Estimates, from a fitted model

For each compound: ML-estimated room-temperature thermal conductivity [W/mK]; ML-estimated bulk modulus [GPa]; ML-estimated melting point [kelvins]; ML-estimated elastic modulus [GPa]
CsAgSe 0.59, 21.5, 1003, 27.0
TlBa 13.0, 24.0, 1107, 32.9
Na2GePbSe4 0.58, 28.4, 970, 31.3
La7Bi3Se2S6O15 1.20, 79, 1477, 91
Fe2.4Ru0.6C 11.8, 203, 1478, 222
Cd0.13Hg0.87Te 0.86, 43.2, 915, 37.7
P7Cu3Ge 4.22, 85, 1072, 130
Ba2GeTe4 0.70, 23.5, 1284, 28.3